Crystal & Symmetry & Functional & Unscreened plasma energy of free electrons [eV] \\
\hline
Ga$_3$RhRu$_2$ & P312 & ML-r²SCAN & 5.37 \\